Task: estimate the ML-r²SCAN+rVV10 with HSE06 band edges result for SiO<sub>2</sub>(001) [P4<sub>1</sub>2<sub>1</sub>2] grown on Cu<sub>3</sub>TaTe<sub>4</sub>(110), coincidence cell 2.
Answer: ΔE<sub>v</sub> (film relative to the substrate) -3.85 eV

Q: What does ML-r²SCAN+rVV10 with HSE06 band edges give for MgSe<sub>2</sub>(110) grown on YOF(0001), coincidence cell 2?
A: The ΔE<sub>v</sub> (film relative to the substrate) is 2.74 eV.

Task: estimate the ML-r²SCAN+rVV10 with HSE06 band edges result for P-3m1 Nd2O2Se(0001) on Fm-3m PbS(100) (remark: 4f levels left out).
Answer: ΔE<sub>v</sub> (film relative to the substrate) -0.64 eV

Q: What does ML-r²SCAN+rVV10 with HSE06 band edges give for Sm<sub>2</sub>O<sub>2</sub>Te(101) grown on CdTe(110) (remark: 4f levels left out)?
A: The ΔE<sub>v</sub> (film relative to the substrate) is 0.35 eV.